# Values estimated by a neural network for possibly hypothetical materials (not simulated directly)

compound & space group & functional & predicted energy band gap [eV] \\
\hline
FeIn2Se3O & R-3m & ML-r2SCAN+rVV10 & 0.00 \\
Ti10CoAsO22 & P1 & ML-r2SCAN+U & 1.11 \\
ordered Ba0.5Sr0.5AgSb & P-3m1 & ML-DFT-r2SCAN & 0.19 \\
Mg3In4 & I4/mmm & ML-DFT-r2SCAN & 0.00 \\
ordered Ba0.5Ca0.5Al2O4 & Imm2 & ML-DFT-r2SCAN & 5.32 \\
Ga9Bi3MoW3S26 & F222 & ML-DFT-r2SCAN & 0.52 \\
Pd9Cu2Au & P4/mmm & ML-DFT-r2SCAN & 0.00 \\
BaSnO & P4/nmm & ML-r2SCAN+rVV10 & 0.00 \\
UPaTl2Ge2Te6 & Ima2 & ML-r2SCAN+rVV10 & 0.37 \\
Y2Co15Ga2 & R-3m & ML-DFT-r2SCAN & 0.00 \\
Mo2RhIr5 & Amm2 & ML-DFT-r2SCAN & 0.00 \\
Eu2Pu2O7 & Fd-3m & ML-DFT-r2SCAN & 0.00 \\
Ti3O4F & Cmcm & ML-DFT-r2SCAN & 0.00 \\
Pd5Be4Zn & P4/mmm & ML-DFT-r2SCAN & 0.00 \\
MgV2O6 (magnesium metavanadate) & C2/c & ML-r2SCAN+U & 3.31 \\
Y4Au5In & P-62m & ML-DFT-r2SCAN & 0.00 \\